# ML estimates for real and hypothetical materials (not first-principles results)

With ML-r2SCAN+U, we obtain for CrMgZnNaSi4O12 [C2] a hole mass of 13 m_e.
With ML-r2SCAN, we obtain for AuPuS5 (gold plutonium sulfide) [P-1] a hole mass of 1.8 m_e.
Calculations on C6H15N3OP2 [P-3] with ML-r2SCAN+rVV10 yield a hole mass of 9 m_e.
Calculations on S9H9Cl2MgN2 [P2/c] with ML-r2SCAN+rVV10 yield a hole mass of 9 m_e.